These calculated values have been blurred a little, so none is exact

## α-aluminium oxide [#167], Ga substitutional on Al next to a C substitutional on Al
approximate DFT-HSE06 results
(2+/3+) CTL above the VBM: 0.34 eV

## ordered Hf$_{0.5}$Zr$_{0.5}$O$_{2}$ [#7], Ta substitutional on Hf next to a Ga substitutional on Hf, ordered alloy structure
approximate DFT-HSE06 results
remark: the host may rearrange around Ga_Hf–Ta_Hf(+2)
(+/2+) CTL above the VBM: 0.3 eV